| crystal | symmetry | case | method | ΔEf [eV] |
|---|---|---|---|---|
| Rh2GeSb | P21/m, monoclinic | neutral V_{Rh} center, Rh-rich | ML-r2SCAN meta-GGA | 1.81 |